Q: What does ML-r2SCAN meta-GGA give for KY4Mn8Si4B2Au2 (space group P-3m1, trigonal)?
A: The largest principal value of ω_p is 2.01 eV.

Q: What does ML-r2SCAN meta-GGA give for Cr2GaCuIr2S8 (space group F-43m)?
A: The frequency of the most intense IR-active phonon is 332 cm-1.

Q: What does ML-r2SCAN meta-GGA give for In4BiNiSr2 (space group Amm2, orthorhombic)?
A: The smallest intraband plasma frequency is 3.03 eV.

Task: estimate the ML-r2SCAN meta-GGA result for AlO (space group Pnnm).
Answer: energy difference between the first and second conduction bands 0.61 eV